ML-estimated lattice constant of Y₂Fe₁₇N₃O₀.₁ [R3̄m, rhombohedral] is 8.13 Å at RT.